* CuGaMo2O8 in C2/c: ML-r2SCAN cohesive energy E_c including the spin-orbit interaction 5.26 eV atom⁻¹
* Pt4Ga7 in P-1, triclinic: ML-r2SCAN cohesive energy E_c including the spin-orbit interaction 4.20 eV atom⁻¹
* TlV3HPtSeO10 in C2/c, monoclinic: ML-r2SCAN+rVV10 cohesive energy E_c including the spin-orbit interaction 5.04 eV atom⁻¹
* La2Rh3PtZn4 in P-4m2: ML-r2SCAN cohesive energy E_c including the spin-orbit interaction 4.13 eV atom⁻¹